Task: estimate the ML-r2SCAN with HSE06 band edges result for a film of La3Sn7 on AlGaN2 (10-10) (remark: this method failed a lab check).
Answer: n-type Schottky barrier 1.90 eV

Q: What does ML-r2SCAN with HSE06 band edges give for a film of WSi2 on N-terminated diamond (001) (remark: this method failed a lab check)?
A: The n-type Schottky barrier is 3.20 eV.

Task: estimate the ML-r2SCAN with HSE06 band edges result for TiPt3 on AlN(000-1) (remark: this method failed a lab check).
Answer: n-type Schottky barrier 2.65 eV

Task: estimate the ML-r2SCAN with HSE06 band edges result for a film of NiZn on Si (111) (remark: this method failed a lab check).
Answer: n-type Schottky barrier 0.52 eV

Q: What does ML-r2SCAN with HSE06 band edges give for a film of YPt2 on AlGaSb2 (001) (remark: this method failed a lab check)?
A: The n-type Schottky barrier is 0.33 eV.

Q: What does ML-r2SCAN with HSE06 band edges give for a film of Lu5Si3 on Si (001), with interfacial Ge (remark: this method failed a lab check)?
A: The n-type Schottky barrier is 0.18 eV.

Q: What does ML-r2SCAN with HSE06 band edges give for a film of HfRh on c-BN (001) (remark: this method failed a lab check)?
A: The n-type Schottky barrier is 3.21 eV.

Q: What does ML-r2SCAN with HSE06 band edges give for a film of LaZn4 on α-Ga2O3 (0001) (remark: this method failed a lab check)?
A: The n-type Schottky barrier is 0.23 eV.